Values estimated by a neural network for known or invented materials (not simulated directly).

Calculations on a Li-site vacancy in Li2Sn2Te3S in C2, monoclinic with ML-DD-RSH-CAM (remark: further charges may be stable) yield a transition level above valence band (0/-1) of 0.20 eV.

With ML-r2SCAN with HSE06's shift, we obtain for amorphous La92Cu5Al3 oxide (remark: a learned potential made the glass; this method failed a lab check) a predicted Tauc gap of 4.51 eV.

Calculations on the (110) surface of In2S3 in Imm2 (from the bulk band edges) with ML-r2SCAN yield an ionization potential of 6.29 eV.

Calculations on Ti5Ge2C3 in R-3m, rhombohedral with ML-r2SCAN yield a predicted band gap of 0.00 eV.

With ML-HSE06 + SOC, we obtain for Al0.625Ga0.375As/AlAs0.6875P0.3125 on GaAs(001) (remark: this method failed a lab check) a hole barrier from the first layer into the second of 0.34 eV.

Calculations on Au(111)/GaP(110) with ML-r2SCAN+rVV10 (remark: this method failed a lab check) yield a work of separation of 1.33 J/m².

Calculations on Ba3H2Si2O6 in P3 with ML-r2SCAN+rVV10 yield a hole mass of 6.1 m_e.

With ML-r2SCAN+rVV10, we obtain for amorphous Te65Sn18Zr17 oxide (remark: a learned potential made the glass) a Young's modulus of 58 GPa.